Estimated by a model fitted to DFT

formula & space group & system & method & result \\
\hline
ZnO & P63mc & Ag interstitial carrying total charge +2, wurtzite & ML-predicted HSE06 & kinetic barrier to long-range diffusion 0.57 eV \\
HfO2 & Pca21 & Fe_int with charge +2, polar orthorhombic & estimated r2SCAN & energy barrier for diffusion (excluding formation) 2.63 eV \\
CaF2 & Fm-3m & Au_i(+2), fluorite-type & estimated HSE06 & migration barrier 1.89 eV \\
3C-SiC & - & La_Si–V_Si pair in charge state 0 & ML-predicted r2SCAN & diffusion barrier 5.63 eV \\
GaP & F-43m & Be migration by the interstitial mechanism, zinc-blende, charge 0 & estimated HSE06 & long-range migration barrier 0.87 eV \\
In2O3 & Ia-3 & interstitial Se carrying total charge +4, bixbyite & estimated HSE06 & migration energy 1.67 eV \\
BAs & F-43m & La interstitial in the +3 charge state, zinc-blende & ML-r2SCAN & migration enthalpy 2.72 eV \\
Au & - & Pd on Au moving with a neighbouring V_Au, fcc & surrogate r2SCAN & migration barrier 0.95 eV \\
CoSi2 & - & Re substituting Si and migrating via a Si vacancy, fluorite-type & estimated r2SCAN & kinetic barrier to long-range diffusion 2.24 eV \\
Si & - & interstitial N atoms in charge state 0, diamond-cubic & ML-HSE06 & long-range migration barrier 1.08 eV \\
Ge & Fd-3m & vacancy-mediated Cr diffusion, diamond-cubic, on Ge's site, paired with a vacancy of Ge, charge +3 & ML-predicted r2SCAN & hopping barrier for long-range diffusion 1.39 eV \\
BeO & P63mc & interstitial Zr atom carrying total charge 0, wurtzite & estimated r2SCAN & migration barrier 1.48 eV \\